# Machine-learning estimates for possibly hypothetical materials

| crystal | space group | system | theory | surface energy per unit area [J/m2] |
|---|---|---|---|---|
| KRuP | P4/nmm | (110) surface | ML-r2SCAN+rVV10 | 0.7 |
| Mn(BH4)2 | #118 | (100) surface plane | ML-r2SCAN+rVV10 | 0.2 |
| Cd3ZnBe2S6 | #122 | (100) surface plane | ML-r2SCAN+rVV10 | 0.7 |
| ScZrAg2 | #123 | (311) surface plane | ML-DFT-r2SCAN | 1.4 |
| Ti2Ag | I4/mmm | (001) surface | ML-DFT-r2SCAN | 1.5 |
| AgNi2O4 | #62 | (111) surface plane | ML-DFT-r2SCAN | 1.2 |
| Re2Nb3O10 | #156 | (10-10) surface plane | ML-DFT-r2SCAN | 1.4 |
| YZrZn3 | Cmcm | (010) surface | ML-DFT-r2SCAN | 1.4 |
| Cs2Mg3SnP4 | #72 | (110) surface plane | ML-DFT-r2SCAN | 0.4 |
| Na4Ca4Zr3Bi9 | #194 | (0001) surface plane | ML-DFT-r2SCAN | 0.3 |
| Y2ScAl2SbS9 | #42 | (010) surface plane | ML-r2SCAN+rVV10 | 0.6 |
| Sc3Nb13 | #38 | (211) surface plane | ML-DFT-r2SCAN | 2.0 |